Please note that all values here are machine-learned estimates of the indicated method's results, not actual calculations or measurements. Some random noise has been added.

Within surrogate HSE06, the binding energy of the complex (neutral defects, > 0 is attractive) for W on Ge's site next to interstitial Cr in diamond-cubic Ge (Fd-3m) comes to 2.6 eV.
Density functional theory with surrogate HSE06 puts the binding energy (positive if they attract) (between neutral defects) for Se on O's site next to interstitial Nb in theta-Al2O3 (C2/m) at about 0.11 eV.
In the surrogate r2SCAN description of the NbRh₃/Si(100) interface with an extra carbon atom between lattice sites (remark: an idealized interface), the minimum segregation energy (interface minus semiconductor interior, at the most favourable site) is about -2.0 eV.
We consider Ag at an interstitial site next to P at a substitutional site in diamond-cubic Ge (Fd-3m, #227), for which the surrogate HSE06 pairing energy for neutral pair from neutral constituents (energy released on pairing) is about 0.2 eV.
Modelling the Ruᵢ–v_Si center in diamond cubic elemental silicon with surrogate HSE06, one finds that the pairing energy (neutral pair from neutral constituents, > 0 is attractive) is 4.1 eV.
The short answer is that the surrogate HSE06 total binding energy (fully separated minus clustered, neutral charge states throughout) for a vacancy decorated with two Ge and one Be on adjacent substitutional sites in diamond cubic elemental silicon (Fd$\bar{3}$m) is 2.5 eV.
In surrogate HSE06, the E_bind for neutral defects (positive = bound) associated with a Cr-for-Ga substitution neighboring a Cr-for-Zn substitution in InGaZnO4 (indium gallium zinc oxide) (P2/m, chemically ordered alloy) is 0.0 eV.
Turning to an overlayer of TiN(001) on CrB-type VB(101) with 1.5e14 oxygen atoms per square centimetre at the buried interface (remark: this method has passed no lab check, and failed one on pairs that react), the surrogate r2SCAN+rVV10 work of separation (relaxed separated slabs minus the joined interface, per unit area, with the impurity on its preferred side) amounts to 3.18 J/m².
For Ca(111) deposited over 8.8 atoms/nm² of boron on TaN-ended ε-Fe2N-type Ta₂N(1̄21̄1) (remark: this method has passed no lab check, and failed one on pairs that react), the surrogate r2SCAN+rVV10 interfacial work of separation is 2.81 J/m².
Surrogate r2SCAN dopant segregation energy (positive if the dopant prefers the semiconductor interior to every interface site) for one indium atom in place of a host Si atom at the interface between amorphous Y₀.₆B₀.₄O₁.₅ and Si(100) (remark: an idealized interface; a learned potential made the glass): 0.3 eV.
The surrogate r2SCAN relaxed separation energy per unit area for a layer of TiN(001) on a substrate of CrB-type VB(111) with fluorine impurities at 5.7e14 cm⁻² sandwiched between them (remark: not checked against measurements) is 0.48 J/m².
Surrogate r2SCAN puts the segregation energy for substitutional magnesium at the interface of Si(111) with an overlayer of Y₃Ge₅ (remark: an idealized interface) at about -1.65 eV.
If you need the binding energy (positive if bound) for neutral defects for a Sb$_\text{Ga}$-Te$_\text{N}$ pair in alpha-GaN, surrogate HSE06 gives -0.35 eV.
For a system consisting of the complex formed by a Na substitutional on Si and an In substitutional on Si (Na(Si)–In(Si)) in 3C-silicon carbide, the surrogate HSE06 binding energy of the complex (neutral defects, positive if bound) is 0.1 eV.
With surrogate HSE06, the binding energy (positive if they attract) (between neutral defects) for a complex of boron on the germanium site and gold on the germanium site in zinc-blende GeSi (an ordered alloy) is 0.2 eV.
Surrogate HSE06 binding energy (positive if they attract) (between neutral defects) for a N–Nb defect pair (Nᵢ–Nbᵢ) in Si: about 1.9 eV.
